Machine-learning estimates, not calculations

bulk 2H-WSe2, Ti in interstitial configuration with charge 0 by ML-estimated r2SCAN → migration enthalpy 1.49 eV
beta-Ga2O3 (C2/m), nearest-neighbour configuration of the P-on-O substitution and the Ga_i defect by ML-estimated HSE06 → association energy for P_O(+3) + Ga_i(+3) → P_O–Ga_i(+6) -1.64 eV
HfSiO4 (I41/amd), one F atom in place of a host O atom and Y occupying one Hf site side by side by ML-estimated HSE06 → binding energy in the neutral charge state 6.56 eV
orthorhombic Si2N2O, N_O-Cl_i pair by ML-HSE06 → binding energy with the Fermi level at the valence band's top 0.98 eV